Calculated results with some random noise added

We ran approximate HSE06 on the Fe_Ga-V_Ga pair in wurtzite GaN and found that its 0/-1 level relative to the VBM is 1.65 eV.